Estimates, from a fitted model

For each compound: ML-estimated fundamental band gap [eV]; ML-estimated bulk modulus B [GPa]; ML-estimated Knoop hardness [gigapascals]; ML-estimated volume per atom [Å³ per atom]; ML-estimated Debye temperature [kelvins]
NaCsCl2 = 7.88, 19.2, 0.26, 30.5, 196
LiCo(SeO4)2 = 3.04, 48.7, 4.4, 12.15, 374
Se0.02Te0.98 = 0.35, 19.5, 0.71, 33.9, 152
CsO6RhS2 = 2.70, 30.3, 4.5, 16.14, 261
In3AlTe4 = 0.57, 25.4, 1.2, 30.4, 168
Zr0.9Y0.1O1.971 = 5.09, 182, 14, 11.63, 546
FeCl1.84F0.16 = 3.90, 29.1, 1.3, 21.3, 233
GaP0.3Sb0.7 = 1.00, 67, 5.5, 25.7, 308
FeH4S0.5O1.5Cl2 = 3.23, 24.0, 1.5, 13.26, 299
MnCaSeO = 2.62, 60, 2.6, 19.62, 286
InZn2NdS5 = 2.45, 65, 3.1, 21.5, 288
K2CdSiTe4 = 1.86, 19.1, 1.1, 32.9, 154
Tl4Ge5Sb8Se24 = 1.24, 25.1, 1.0, 27.6, 165
K5Sb3Ge = 0.90, 17.2, 1.3, 36.5, 171
Nb3TiNa9Se9S5 = 1.72, 25.9, 1.7, 24.5, 213
Hf2As2S6 = 1.76, 27.4, 1.8, 22.4, 220
NbO1.6S0.4I = 1.39, 38.8, 3.7, 21.6, 221
AlN0.96O0.04 = 6.03, 210, 19, 10.38, 938
TbAgS2 = 2.24, 64, 1.5, 22.3, 235
Mo8Lu3LiO29 = 3.29, 53, 4.6, 14.88, 318
NbAgTe2S7 = 1.45, 27.6, 1.6, 23.8, 209
MgRb2Ge3Se8 = 2.15, 19.7, 1.8, 29.5, 173
CuGa0.89In0.11Te2 = 1.26, 49.5, 2.4, 27.2, 224
IrMnCuO6 = 0.35, 190, 8, 10.27, 452
NaAl3S5 = 4.03, 30.6, 2.6, 21.7, 325
InCu3Te3 = 0.81, 43.0, 2.1, 24.8, 203
Ga1.2Ag0.8S2.6 = 2.74, 47.4, 2.8, 21.5, 253
ZnBaSeO = 3.33, 58, 3.0, 21.6, 252
SiAsS3 = 2.51, 15.1, 1.1, 23.3, 216
Al0.03Ga0.97As = 1.46, 74, 6.6, 22.7, 343
MgMo0.1W0.9O4 = 3.82, 152, 8, 10.99, 455
SnIn2Te3 = 0.46, 31.2, 1.3, 31.1, 168